Estimated by a model fitted to DFT

ML-HSE06 run on 4H-SiC, substitutional Sc on the Si sublattice beside Sb on the C site (remark: shallow levels aren't counted) finished: +3/+2 level relative to the VBM = 0.02 eV